Values estimated by a neural network for possibly hypothetical materials (not calculations)

[ML-DFT-r2SCAN] La2Sc4TaCu4Pd (I-4): ε_2^inter(0.75 eV) = 53
[ML-DFT-r2SCAN] La4SnGeN2 (P-6m2): ε_2^inter(0.75 eV) = 25.8
[ML-DFT-r2SCAN] La2Pd4InAg3 (P-4m2): ε_2^inter(0.75 eV) = 50.5
[ML-DFT-r2SCAN] ordered Ba0.5Sr1.5Zn (P4mm, No. 99): ε_2^inter(0.75 eV) = 36.1
[ML-DFT-r2SCAN] CuBa2Te4 (Fd-3m): ε_2^inter(0.75 eV) = 11.1
[ML-DFT-r2SCAN] Ca2Rh3Si (R-3m, No. 166): ε_2^inter(0.75 eV) = 38.9
[ML-DFT-r2SCAN] CuScZr (I4mm, No. 107): ε_2^inter(0.75 eV) = 52
[ML-r2SCAN+rVV10] NbNi2Te2O (P21/m): ε_2^inter(0.75 eV) = 15.0
[ML-DFT-r2SCAN] AlMn2Sc (Cm, No. 8): ε_2^inter(0.75 eV) = 47.4
[ML-DFT-r2SCAN] BiInNb4 (F-43m, No. 216): ε_2^inter(0.75 eV) = 46.1
[ML-DFT-r2SCAN] Ca2Hf2Ni3Ru4 (I4/mmm, No. 139): ε_2^inter(0.75 eV) = 47.1
[ML-DFT-r2SCAN] Ag4Mg2Zn (Cmmm, No. 65): ε_2^inter(0.75 eV) = 50.4
[ML-DFT-r2SCAN] SrAlZn3Rh (Pm-3m): ε_2^inter(0.75 eV) = 20.0
[ML-DFT-r2SCAN] Tl3Ni14GeAs6 (P-31m): ε_2^inter(0.75 eV) = 46.3
[ML-DFT-r2SCAN] Ag3Ba6Mg9Rh (Pmm2, No. 25): ε_2^inter(0.75 eV) = 49.8
[ML-DFT-r2SCAN] AlAuCu2S4 (I-42m, No. 121): ε_2^inter(0.75 eV) = 17.4
[ML-DFT-r2SCAN] Al3Cu2In8Pd3Sr4 (P-4m2, No. 115): ε_2^inter(0.75 eV) = 38.9
[ML-r2SCAN+rVV10] Ag2SbTe2 (P63/mmc, No. 194): ε_2^inter(0.75 eV) = 29.6
[ML-DFT-r2SCAN] MoNbTaZn (C2/m, No. 12): ε_2^inter(0.75 eV) = 60
[ML-DFT-r2SCAN] LaSc2Y (Cmmm, No. 65): ε_2^inter(0.75 eV) = 51
[ML-DFT-r2SCAN] Al11In3 (Immm, No. 71): ε_2^inter(0.75 eV) = 142
[ML-DFT-r2SCAN] Ge4Mn3Y3 (Aea2, No. 41): ε_2^inter(0.75 eV) = 26.6
[ML-r2SCAN+rVV10] Y2SnSb4 (I4/mmm): ε_2^inter(0.75 eV) = 42.6
[ML-DFT-r2SCAN] Ag6CrO8Si (I41/amd, No. 141): ε_2^inter(0.75 eV) = 0.194